Approximate values from a learned model for materials that may not exist

With ML-r2SCAN+rVV10, we obtain for a-Zn$_{0.52}$Si$_{0.28}$W$_{0.12}$Ge$_{0.08}$O$_{1.6}$ (remark: a learned potential made the glass) a formation energy of -2.2 eV/atom. Calculations on a-Ge$_{0.33}$Si$_{0.22}$Se$_{0.45}$ with ML-r2SCAN+rVV10 (remark: a learned potential made the glass) yield a formation energy of -0.2 eV/atom. With ML-r2SCAN+rVV10, we obtain for amorphous hafnium aluminum tantalum lanthanum oxynitride (Al/(Hf+Al+Ta+La) = 0.23, Ta/(Hf+Al+Ta+La) = 0.1, La/(Hf+Al+Ta+La) = 0.07, N/(N+O) = 0.05) (remark: a learned potential made the glass) a formation energy of -3.5 eV/atom. Calculations on amorphous lanthanum silicon magnesium oxynitride (Si/(La+Si+Mg) = 0.39, Mg/(La+Si+Mg) = 0.11, N/(N+O) = 0.18) with ML-r2SCAN+rVV10 (remark: a learned potential made the glass) yield a formation energy of -3.1 eV/atom. Calculations on amorphous aluminum zirconium oxynitride (Zr/(Al+Zr) = 0.22, N/(N+O) = 0.39) with ML-r2SCAN+rVV10 (remark: a learned potential made the glass) yield a formation energy of -2.5 eV/atom. Calculations on non-crystalline Ta/Ge-doped HfO2 (9 cation % Ta and 5 cation % Ge) with ML-r2SCAN+rVV10 (remark: a learned potential made the glass) yield a formation energy of -3.6 eV/atom. Calculations on a-Zn$_{0.83}$Sn$_{0.09}$W$_{0.08}$O$_{1.25}$ with ML-r2SCAN+rVV10 (remark: a learned potential made the glass) yield a formation energy of -1.7 eV/atom. Calculations on a-Zr$_{0.37}$Te$_{0.39}$Se$_{0.24}$ with ML-r2SCAN+rVV10 (remark: a learned potential made the glass) yield a formation energy of -0.8 eV/atom. Calculations on a-Ti$_{0.47}$Si$_{0.53}$ (density 3.029 g/cm³) with ML-r2SCAN+rVV10 (remark: a learned potential made the glass) yield a formation energy of -0.2 eV/atom. Calculations on a-Nb$_{0.33}$P$_{0.67}$ with ML-DFT (r2SCAN) (remark: a learned potential made the glass) yield a formation energy of -0.5 eV/atom. Calculations on amorphous Ni-Mo alloy (20 at.% Mo, balance Ni) with ML-DFT (r2SCAN) (remark: a learned potential made the glass) yield a formation energy of 0.1 eV/atom. Calculations on a-Zn$_{0.48}$Sn$_{0.18}$Mg$_{0.17}$In$_{0.17}$O$_{1.26}$ with ML-r2SCAN+rVV10 (remark: a learned potential made the glass) yield a formation energy of -1.8 eV/atom. With ML-DFT (r2SCAN), we obtain for amorphous Ni-B-Fe alloy (20 at.% B and 10 at.% Fe, balance Ni) (remark: a learned potential made the glass) a formation energy of -0.1 eV/atom. Calculations on a-Zn$_{0.53}$In$_{0.38}$Hf$_{0.09}$O$_{1.28}$ with ML-r2SCAN+rVV10 (remark: a learned potential made the glass) yield a formation energy of -1.9 eV/atom. Calculations on amorphous Si74Ti26 oxynitride with 25% N with ML-r2SCAN+rVV10 (remark: a learned potential made the glass) yield a formation energy of -2.5 eV/atom. Calculations on amorphous Ge34Ag30Te36 with ML-r2SCAN+rVV10 (remark: a learned potential made the glass) yield a formation energy of 0.1 eV/atom. Calculations on a-W$_{0.51}$Hf$_{0.49}$O$_{2.51}$ with ML-r2SCAN+rVV10 (remark: a learned potential made the glass) yield a formation energy of -2.8 eV/atom. Calculations on amorphous calcium silicon aluminum oxynitride (Si/(Ca+Si+Al) = 0.37, Al/(Ca+Si+Al) = 0.24, N/(N+O) = 0.3) with ML-r2SCAN+rVV10 (remark: a learned potential made the glass) yield a formation energy of -2.6 eV/atom. Calculations on a-Hf$_{0.44}$K$_{0.33}$Mg$_{0.15}$Sr$_{0.08}$O$_{1.28}$ with ML-r2SCAN+rVV10 (remark: a learned potential made the glass) yield a formation energy of -3.2 eV/atom. With ML-r2SCAN+rVV10, we obtain for amorphous Ga68Zn17In15 oxide (remark: a learned potential made the glass) a formation energy of -1.9 eV/atom. Calculations on a-Al$_{0.35}$K$_{0.24}$Zr$_{0.22}$B$_{0.19}$O$_{1.37}$ with ML-r2SCAN+rVV10 (remark: a learned potential made the glass) yield a formation energy of -3.0 eV/atom. With ML-r2SCAN+rVV10, we obtain for a-La$_{0.37}$Sb$_{0.2}$Te$_{0.43}$ (remark: a learned potential made the glass) a formation energy of -1.1 eV/atom. Calculations on a-As$_{0.49}$Te$_{0.41}$Se$_{0.1}$ with ML-r2SCAN+rVV10 (remark: a learned potential made the glass) yield a formation energy of 0.1 eV/atom. Calculations on amorphous Zn76Ga14Sn10 oxide with ML-r2SCAN+rVV10 (remark: a learned potential made the glass) yield a formation energy of -1.7 eV/atom.